Estimates for ideal, clean interfaces

γ-AgI (110)/cubic Si (110) interface by ML-estimated r²SCAN+rVV10 → work of separation 1.03 J/m²
tetragonal YSi₂ (001)/C15 MgCu₂ (100) interface by ML-estimated r²SCAN+rVV10 → work of separation 2.63 J/m²
trigonal Sc₂C (011̄1)/cubic SrHg (100) interface by ML-estimated r²SCAN+rVV10 → work of separation 1.51 J/m²
bcc V (100)/C15 NdMg₂ (111) interface by ML-estimated r²SCAN+rVV10 → work of separation 2.77 J/m²
orthorhombic Ag₂O₃ (010)/monoclinic MnPS₃ (001) interface by ML-estimated r²SCAN+rVV10 → work of separation 0.75 J/m²
fcc Au (111)/orthorhombic CoGe₂ (110) interface by ML-estimated r²SCAN+rVV10 → work of separation 2.27 J/m²
R-3 Pd20Te7(01-12) on Fm-3m CaS(100) by ML-estimated r²SCAN+rVV10 (remark: this method failed a lab check: work of separation) → work of separation 0.93 J/m²
Fm-3m Al(110) on P63/mmc Tm(10-11) by ML-estimated r²SCAN+rVV10 → work of separation 2.67 J/m²
orthorhombic YSi (111)/tetragonal HfH₂ (101) interface by ML-estimated r²SCAN+rVV10 → work of separation 1.91 J/m²
L12 VIr₃ (111)/WC-type MoP (0001) interface by ML-estimated r²SCAN+rVV10 → work of separation 5.7 J/m²
hexagonal YB₂ (101̄0)/orthorhombic Ca₂Sn (001) interface by ML-estimated r²SCAN+rVV10 (remark: this method failed a lab check: work of separation) → work of separation 2.34 J/m²
rutile IrO₂ (110)/cubic NbRuSb (100) interface by ML-estimated r²SCAN+rVV10 (remark: this method failed a lab check: work of separation) → work of separation 3 J/m²
Pm-3m RuAl(110) on R3m GeTe(11-20) by ML-estimated r²SCAN+rVV10 (remark: this method failed a lab check: work of separation) → work of separation 2.85 J/m²
orthorhombic BaAg₂ (121)/MAX-phase V₂GaC (0001) interface by ML-estimated r²SCAN+rVV10 → work of separation 2.21 J/m²
rhombohedral Ni₃C (112̄3)/tetragonal VNi₃ (001) interface by ML-estimated r²SCAN+rVV10 → work of separation 5.51 J/m²
hcp Er (0001)/cubic LaPd₃ (100) interface by ML-estimated r²SCAN+rVV10 → work of separation 3.98 J/m²